| formula | space group | system | functional | remark | result |
|---|---|---|---|---|---|
| CuAlO2 (01−12)–K (110) interface | - | - | ML-r2SCAN+rVV10 with HSE06 band edges | - | Schottky barrier Φ_n 0.6 eV |
| Zn3CaPo4 | I-42m | - | ML-DFT-HSE06 | - | E_form -0.5 eV/atom |
| BNbO4 | Cm | W on Nb's site | ML-r2SCAN with HSE06 band edges | further charges may be stable | (0/1-) thermodynamic transition level above the valence band edge 4.2 eV |
| a-Fe0.91B0.09 | - | - | ML-DFT-r2SCAN | a learned potential made the glass; the modulus is about 15% above a fully relaxed glass's | modulus of elasticity 153 GPa |
| orthorhombic inverse perovskite Ca3SiO | Pnma | Mn_Ca, growth conditions most conducive to defect formation | ML-r2SCAN with HSE06 band edges | further charges may be stable | formation energy with the Fermi level at midgap 1.4 eV |
| CdMgS (Cd fraction 0.0625)/SiGe (Ge fraction 0.21875) heterojunction, (110) orientation, at the in-plane lattice constant of Si | - | - | ML-HSE06 + spin-orbit coupling | this method failed a lab check | CBO (Si0.78125Ge0.21875 − Cd0.0625Mg0.9375S) -0.4 eV |
| NiAg3Pd3Pt2 | P-6m2 | (11-21) surface | ML-DFT-r2SCAN | - | r²SCAN adsorption energy of OOH 3.5 eV |
| YScO3 (110) (Pnma)/LaAlO3 (01-12) (R-3c) interface | - | - | ML-r2SCAN+rVV10 with HSE06 band edges | - | VBO (YScO3 − LaAlO3) -0.7 eV |